# Values estimated by a neural network for materials that may not exist (not calculations)

When BiNpO6Sr (space group P-31c, trigonal) is calculated with ML-r2SCAN+rVV10, the average electron effective mass is 35 m0. When CaBrF (space group R-3m) is calculated with ML-r2SCAN+rVV10, the average electron effective mass is 0.8 m0. We ran ML-r2SCAN meta-GGA on GaLiMo2O8 (space group P-3m1, trigonal) and found that its average electron effective mass is 5 m0. We ran ML-r2SCAN+rVV10 on Cl4CsEu (space group P2/c, monoclinic) and found that its average electron effective mass is 15 m0. When C16H16BPdP (space group P-1, triclinic) is calculated with ML-r2SCAN+rVV10, the average electron effective mass is 6 m0. When Ba2H3TeN5 (space group P21/m) is calculated with ML-r2SCAN+rVV10, the average electron effective mass is 0.9 m0. We ran ML-r2SCAN+rVV10 on C5H11Cl2N3 (space group P21, monoclinic) and found that its average electron effective mass is 5 m0. When Au4Se4Si (space group P2/m, monoclinic) is calculated with ML-r2SCAN+rVV10, the average electron effective mass is 0.4 m0. We ran ML-r2SCAN+rVV10 on GePRb2SbSn (space group P4/nmm, tetragonal) and found that its average electron effective mass is 0.4 m0. We ran ML-r2SCAN meta-GGA on PaNS (space group P4/nmm) and found that its average electron effective mass is 0.7 m0. When GdS2 (space group P21/c, monoclinic) is calculated with ML-r2SCAN+rVV10, the average electron effective mass is 0.4 m0. When HfF4 (space group I41/amd) is calculated with ML-r2SCAN meta-GGA, the average electron effective mass is 2.7 m0. We ran ML-r2SCAN+rVV10 on B6C17INa11 (space group Cc, monoclinic) and found that its average electron effective mass is 1.1 m0. When C5H10Br2O2 (space group Cc) is calculated with ML-r2SCAN+rVV10, the average electron effective mass is 4 m0. When ordered Na0.125Li1.875O (space group F-43m, cubic) is calculated with ML-r2SCAN meta-GGA, the average electron effective mass is 0.7 m0. When Ba3S7Zr2 (space group C2/m, monoclinic) is calculated with ML-r2SCAN+rVV10, the average electron effective mass is 0.3 m0. When Tl3TiF6 (space group Immm) is calculated with ML-r2SCAN+U, the average electron effective mass is 0.7 m0. When C10H10O4S2 (space group P-1, triclinic) is calculated with ML-r2SCAN meta-GGA, the average electron effective mass is 3 m0. We ran ML-r2SCAN meta-GGA on Fr3In2Rb5Te6 (space group C2/m, monoclinic) and found that its average electron effective mass is 0.6 m0. When Ba4Ga2Ni7O20W2 (space group P-1, triclinic) is calculated with ML-r2SCAN+U, the average electron effective mass is 6 m0. When Be4C4F2MgN8 (space group P21/c, monoclinic) is calculated with ML-r2SCAN meta-GGA, the average electron effective mass is 1.9 m0. We ran ML-r2SCAN+U on O7P2Sr2 (space group C2/c, monoclinic) and found that its average electron effective mass is 0.5 m0. When AsMnO6V (space group Pbcn, orthorhombic) is calculated with ML-r2SCAN+U, the average electron effective mass is 2.5 m0. When C4H16Br2O10 (space group P-1, triclinic) is calculated with ML-r2SCAN+rVV10, the average electron effective mass is 4 m0. When FeIn2S3Se (space group P1, triclinic) is calculated with ML-r2SCAN meta-GGA, the average electron effective mass is 1.7 m0. When O4SmTa (space group I41/amd, tetragonal) is calculated with ML-r2SCAN meta-GGA, the average electron effective mass is 0.8 m0. When AgC2Li (space group P-6m2, hexagonal) is calculated with ML-r2SCAN meta-GGA, the average electron effective mass is 0.4 m0. We ran ML-r2SCAN+rVV10 on Cs2I6LuNa (space group P-1, triclinic) and found that its average electron effective mass is 1.2 m0. We ran ML-r2SCAN+rVV10 on Br6CsMgY (space group P312, trigonal) and found that its average electron effective mass is 4 m0. When FeO6Ra2V (space group P4/mmm, tetragonal) is calculated with ML-r2SCAN+U, the average electron effective mass is 1.3 m0. When CrFeMn5S8 (space group P2, monoclinic) is calculated with ML-r2SCAN+rVV10, without spin-orbit coupling, over all directions, the average electron effective mass is 4 m0. When C20H24CdCl2N4O10 (space group P-1, triclinic) is calculated with ML-r2SCAN+rVV10, the average electron effective mass is 10 m0.